About these data: all values are estimated by a machine-learned model of the named method and are neither calculated nor measured. Some random noise has been added.

This section concerns Sr on W's site next to interstitial Ti in 2H-WSe2 (P63/mmc), whose binding energy (energy cost of separating the pair) for neutral defects in ML-DFT-HSE06 is 2.5 eV.
The short answer is that the ML-DFT-HSE06 neutral-pair binding energy (positive when the pair is more stable than its separate neutral parts) for the nearest-neighbour configuration of an extra Na atom on the monolayer and substitutional Li on the Mo site in single-layer MoSe2 is 1.8 eV.
The value we adopt for the ML-DFT-HSE06 E_bind for neutral pair from neutral constituents (energy released on pairing) of Ti at the Al position next to W at the Al position in alpha-Al2O3 (R-3c) is 2.0 eV.
The ML-DFT-HSE06 value of the complex binding energy (neutral defects, isolated defects minus complex) for the nickel–arsenic complex (Ni_i–As_Ti) in anatase (TiO2) is 0.4 eV.
Density functional theory with ML-DFT-HSE06 puts the binding energy (drop in energy from two distant neutral defects to one neutral pair) for a defect pair in single-layer WS2 with one Ba atom in place of a host W atom next to a single C atom replacing S at 2.9 eV.
ML-DFT-HSE06 puts the E_bind (neutral pair from neutral constituents, energy cost of separating the pair) for Li_i-N_O in hexagonal lanthanum oxide (P-3m1, #164) at 3.6 eV.
Note on the P–Ru complex (P_{Te}–Ru_{Cd}) in cubic CdTe: E_b for neutral defects (positive = bound) with ML-DFT-HSE06 is 1.45 eV.
The ML-DFT-HSE06 functional places the E$_b$ for neutral defects (positive if bound) for Ru on Mo's site next to interstitial F in 2H-MoS2 (P63/mmc) at 0.5 eV.
